Surrogate-model predictions

Crystal, Theory, Remark, Work of separation [J/m^2]
I4/m Zr5Te4(110)/C2/m CuAl(10-1) interface, ML-estimated r2SCAN+rVV10, -, 1.27
Pm-3m TiRe(110)/I4/mmm Ba2ZrO4(001) interface, ML-estimated r2SCAN+rVV10, this method failed a lab check: work of separation, 1.13
P63/mmc PdTe(10-10)/R-3c InF3(01-12) interface, ML-estimated r2SCAN+rVV10, this method failed a lab check: work of separation, 0.42
Fd-3m MgAl2O4(110)/Pm-3m TlBr(110) interface, ML-estimated r2SCAN+rVV10, -, 0.67
Immm Li2PdO2(011)/I-42d CuBS2(103) interface, ML-estimated r2SCAN+rVV10, -, 0.78
Fd-3m Ti2C(111)/Pnma Ru2Si(001) interface, ML-estimated r2SCAN+rVV10, -, 5.27
P6/mmm YSi2(10-11)/Pnma LaRhO3(001) interface, ML-estimated r2SCAN+rVV10, this method failed a lab check: work of separation, 2.79
Fm-3m Mg2Si(111)/R-3 NiTiO3(0001) interface, ML-estimated r2SCAN+rVV10, -, 2.12
R-3m AgScO2(0001) on F-43m AlAs(110), ML-estimated r2SCAN+rVV10, -, 1.84
C2/m TaAs2(10-1) on I41md TaP(103), ML-estimated r2SCAN+rVV10, -, 1.17
P63/mmc Pt2Si3(10-10)/Im-3m Na(100) interface, ML-estimated r2SCAN+rVV10, -, 1.42
Pm-3m ThTe(110) on P4/mmm MnIr(112), ML-estimated r2SCAN+rVV10, -, 3.57